Estimated by a model fitted to DFT

Within surrogate r²SCAN+rVV10, WC (10-11) (P-6m2) on a CdGeAs₂ (110) (I-42d) substrate (remark: this method failed a lab check: work of separation) is found to have an interfacial work of separation of 2.52 J m-2.
MgPd (110) (Pm-3m) on a Bi₂Te₃ (0001) (R-3m) substrate was studied in surrogate r²SCAN+rVV10 (remark: this method failed a lab check: work of separation), where its interfacial work of separation equals 0.92 J m-2.
Within surrogate r²SCAN+rVV10, Ti₃AlC (100) (Pm-3m) on a Si₂N₂O (010) (Cmc2₁) substrate (remark: this method failed a lab check: work of separation) is found to have an interfacial work of separation of 2.47 J m-2.
Fm-3m VH2(110) on Fm-3m HfO2(111) was studied in surrogate r²SCAN+rVV10 (remark: this method failed a lab check: work of separation), where its interfacial work of separation equals 1.69 J m-2.
Cu (111) (Fm-3m) on a BaI₂ (100) (Pnma) substrate was studied in surrogate r²SCAN+rVV10 (remark: this method failed a lab check: work of separation), where its interfacial work of separation equals 0.57 J m-2.
PtTe (0001) (R-3m) on a KInTe₂ (110) (I4/mcm) substrate was studied in surrogate r²SCAN+rVV10 (remark: this method failed a lab check: work of separation), where its interfacial work of separation equals 0.34 J m-2.
Within surrogate r²SCAN+rVV10, Ni (001) on top of Fe2P-structured Pd₂Si (10−11) (remark: this method has passed no lab check, and failed one on pairs that react) is found to have an interfacial work of separation of 3.45 J m-2.
Within surrogate r²SCAN+rVV10, In (001) (I4/mmm) on a Rb₂SnCl₆ (100) (Fm-3m) substrate (remark: this method failed a lab check: work of separation) is found to have an interfacial work of separation of 0.19 J m-2.
Within surrogate r²SCAN+rVV10, Cu₃Au (111) on top of Zr-terminated orthorhombic perovskite-structured CaZrO₃ (010) (remark: this method failed a lab check: a work of adhesion's change between two substrates) is found to have an interfacial work of separation of 1.16 J m-2.
Within surrogate r²SCAN+rVV10, HoTe (100) (Fm-3m) on a FeNi (101) (P4/mmm) substrate is found to have an interfacial work of separation of 2.1 J m-2.
I4/m Zr5Te4(100) on Fm-3m AgCl(110) was studied in surrogate r²SCAN+rVV10 (remark: this method failed a lab check: work of separation), where its interfacial work of separation equals 1.36 J m-2.
Within surrogate r²SCAN+rVV10, P42/mnm IrO2(110) on I4/mcm Mo2B(101) is found to have an interfacial work of separation of 3.88 J m-2.
Within surrogate r²SCAN+rVV10, IrO₂ (100) (P4₂/mnm) on a SrZrN₂ (10-14) (R-3m) substrate (remark: this method failed a lab check: work of separation) is found to have an interfacial work of separation of 1.82 J m-2.
Pt₃Sn (111) on top of orthorhombic perovskite-structured CaTiO₃ (001) was studied in surrogate r²SCAN+rVV10 (remark: this method failed a lab check: a work of adhesion's change between two substrates), where its interfacial work of separation equals 0.95 J m-2.
Cr (110) (Im-3m) on a MgRh₂O₄ (110) (Fd-3m) substrate was studied in surrogate r²SCAN+rVV10 (remark: this method failed a lab check: work of separation), where its interfacial work of separation equals 4.14 J m-2.
P63/mmc Tm(0001) on Fm-3m Tl2PtCl6(111) was studied in surrogate r²SCAN+rVV10 (remark: this method failed a lab check: work of separation), where its interfacial work of separation equals 2.76 J m-2.